Q: What does ML-DFT-r2SCAN give for Mg2SrAl in P4mm?
A: The dielectric loss factor ε″ at 633 nm wavelength is 18.0.

Q: What does ML-DFT-r2SCAN give for VGaAl2 in #119?
A: The dielectric loss factor ε″ at 633 nm wavelength is 22.9.

Q: What does ML-DFT-r2SCAN give for Mg6RhCu5 in P42nm?
A: The dielectric loss factor ε″ at 633 nm wavelength is 13.1.

Q: What does ML-r2SCAN+rVV10 give for GaAgBi2 in #160?
A: The dielectric loss factor ε″ at 633 nm wavelength is 22.0.

Task: estimate the ML-DFT-r2SCAN result for Mg5Pd4Ga4 in #87.
Answer: dielectric loss factor ε″ at 633 nm wavelength 18.1

Q: What does ML-DFT-r2SCAN give for Te4Ru2Zn in R-3m?
A: The dielectric loss factor ε″ at 633 nm wavelength is 17.1.

Task: estimate the ML-DFT-r2SCAN result for Fe3Tc in #166.
Answer: dielectric loss factor ε″ at 633 nm wavelength 29.0

Task: estimate the ML-DFT-r2SCAN result for MoPd5 in P-62m.
Answer: dielectric loss factor ε″ at 633 nm wavelength 36.1

Task: estimate the ML-DFT-r2SCAN result for Ca2Ni4As3Si in #99.
Answer: dielectric loss factor ε″ at 633 nm wavelength 10.3

Q: What does ML-DFT-r2SCAN give for Ni2Bi3Al in Cmmm?
A: The dielectric loss factor ε″ at 633 nm wavelength is 23.4.

Q: What does ML-DFT-r2SCAN give for MgTiIn2Cu2 in #156?
A: The dielectric loss factor ε″ at 633 nm wavelength is 21.6.

Task: estimate the ML-DFT-r2SCAN result for La2InFe2Ni7Ge4 in #12.
Answer: dielectric loss factor ε″ at 633 nm wavelength 18.4

Q: What does ML-DFT-r2SCAN give for Sr3Mg7Ni4 in #12?
A: The dielectric loss factor ε″ at 633 nm wavelength is 15.4.

Task: estimate the ML-DFT-r2SCAN result for Sr2InSnAu10 in #119.
Answer: dielectric loss factor ε″ at 633 nm wavelength 14.7

Q: What does ML-DFT-r2SCAN give for Y5Mn3ZnGa3 in #12?
A: The dielectric loss factor ε″ at 633 nm wavelength is 16.5.

Task: estimate the ML-DFT-r2SCAN result for Mg6Ir2Ag in #164.
Answer: dielectric loss factor ε″ at 633 nm wavelength 13.6

Q: What does ML-DFT-r2SCAN give for BaPdIn in #189?
A: The dielectric loss factor ε″ at 633 nm wavelength is 11.6.

Q: What does ML-DFT-r2SCAN give for NiY2Cu3 in P4/mmm?
A: The dielectric loss factor ε″ at 633 nm wavelength is 14.0.

Task: estimate the ML-DFT-r2SCAN result for YTa4B6 in Cmmm.
Answer: dielectric loss factor ε″ at 633 nm wavelength 18.9

Task: estimate the ML-DFT-r2SCAN result for La6Cu2Al in #71.
Answer: dielectric loss factor ε″ at 633 nm wavelength 19.6

Task: estimate the ML-DFT-r2SCAN result for Cu10Zn in #8.
Answer: dielectric loss factor ε″ at 633 nm wavelength 7.8

Q: What does ML-r2SCAN+rVV10 give for YbY2Se4 in #58?
A: The dielectric loss factor ε″ at 633 nm wavelength is 1.2.

Q: What does ML-DFT-r2SCAN give for IrCoSn in #31?
A: The dielectric loss factor ε″ at 633 nm wavelength is 22.4.

Q: What does ML-DFT-r2SCAN give for Ca2Zn3Au3S6 in R-3?
A: The dielectric loss factor ε″ at 633 nm wavelength is 1.9.